Values estimated by a neural network for known or invented materials:

[ML-r2SCAN with HSE06 band edges] Ta2O5 (C2/m), tantalum monovacancy (remark: further charges may be stable): transition level above valence band (0/-1) = 1.54 eV
[ML-HSE06] Cu2BaO3 (I4_1/amd): electronic permittivity = 4.50